According to ML-DFT (r2SCAN), Mg₂Al₃ [R-3m] has an interband ε2 (0.5 eV) of 159.

According to ML-DFT (r2SCAN), Y₆Co₂Ga [Immm] has an interband ε2 (0.5 eV) of 50.